A fitted model's guesses for possibly hypothetical materials (not calculations):

| Formula | Method | Remark | Electron barrier from the first layer into the second [eV] |
|---|---|---|---|
| junction between InAs1−xPx (x = 0.125) and In0.4375Ga0.5625As0.4375P0.5625 on a (001) InP substrate | ML-HSE06 + SOC | this method failed a lab check | 0.40 |
| CdSe/In0.4375Al0.5Ga0.0625As0.25Sb0.75 on In0.125Al0.875As(001) | ML-HSE06 + SOC | this method failed a lab check | 0.84 |
| junction between AlxGa1−xN (x = 0.125) and In0.375Al0.5625Ga0.0625N on a (10−10) GaN substrate | ML-HSE06 + SOC | this method failed a lab check | -0.54 |
| In0.375Ga0.625As0.4375Sb0.5625/AlAs on GaAs(001) | ML-HSE06 + SOC | this method failed a lab check | 0.16 |
| Si0.25Ge0.75/Si0.9375Ge0.0625 on AlAs0.125P0.875(001) | ML-HSE06 + SOC | this method failed a lab check | -0.43 |
| junction between InxAl1−xAs (x = 0.6875) and Al0.875Ga0.125As0.4375P0.5625 on a (110) InP substrate | ML-HSE06 + SOC | this method failed a lab check | 0.16 |
| junction between Si1−xGex (x = 0.84375) and Si1−xGex (x = 0.71875) on a (110) Si0.5Ge0.5 substrate | ML-HSE06 + SOC | this method failed a lab check | -0.02 |
| InAs0.1875P0.8125/In0.6875Al0.1875Ga0.125As on GaSb(001) | ML-HSE06 + SOC | this method failed a lab check | -0.14 |
| junction between InSb and InxAl1−xP (x = 0.25) on a (001) ZnTe substrate | ML-HSE06 + SOC | this method failed a lab check | -0.05 |
| AlAs/InP on GaAs(001) | ML-HSE06 + SOC | this method failed a lab check | -0.30 |
| AlAs0.75Sb0.25/In0.25Ga0.75As0.8125P0.1875 on GaAs(001) | ML-HSE06 + SOC | this method failed a lab check | -0.16 |
| junction between Al0.625Ga0.375As0.875P0.125 and In0.5625Ga0.4375As0.125P0.875 on a (001) GaAs substrate | ML-HSE06 + SOC | this method failed a lab check | -0.23 |
| junction between InxGa1−xAs (x = 0.3125) and Si1−xGex (x = 0.625) on a (001) InP substrate | ML-HSE06 + SOC | this method failed a lab check | 0.10 |
| junction between Al0.1875Ga0.8125As0.5625Sb0.4375 and GaAs1−xSbx (x = 0.125) on a (001) In0.5Ga0.5P substrate | ML-HSE06 + SOC | this method failed a lab check | -0.34 |
| Hg0.25Cd0.75S0.125Se0.875/InP0.3125Sb0.6875 on InAs0.5625Sb0.4375(001) | ML-HSE06 + SOC | this method failed a lab check | 0.32 |
| junction between Si1−xGex (x = 0.6875) and Si1−xGex (x = 0.21875) on a (110) Ge substrate | ML-HSE06 + SOC | this method failed a lab check | -0.29 |
| MgS0.8125Te0.1875/Hg0.5Cd0.5S on InP(001) | ML-HSE06 + SOC | this method failed a lab check | -1.58 |
| junction between InAs and In0.4375Ga0.5625As0.8125P0.1875 on a (001) GaAs substrate | ML-HSE06 + SOC | this method failed a lab check | 0.38 |
| junction between GaAs1−xSbx (x = 0.875) and GaSb on a (001) AlAs0.625Sb0.375 substrate | ML-HSE06 + SOC | this method failed a lab check | 0.07 |
| junction between HgxZn1−xS (x = 0.5625) and AlP on a (110) AlP substrate | ML-HSE06 + SOC | this method failed a lab check | 0.74 |
| junction between MgS1−xSex (x = 0.1875) and AlSb on a (001) InSb substrate | ML-HSE06 + SOC | this method failed a lab check | 0.27 |
| junction between In0.25Al0.5625Ga0.1875P and GaAs on a (001) GaAs substrate | ML-HSE06 + SOC | this method failed a lab check | 0.00 |
| junction between InxAl1−xP (x = 0.1875) and In0.4375Ga0.5625As0.3125P0.6875 on a (001) GaAs substrate | ML-HSE06 + SOC | this method failed a lab check | 0.14 |
| junction between In0.6875Ga0.3125As0.5625P0.4375 and InxAl1−xAs (x = 0.25) on a (001) In0.875Al0.125As substrate | ML-HSE06 + SOC | this method failed a lab check | 0.73 |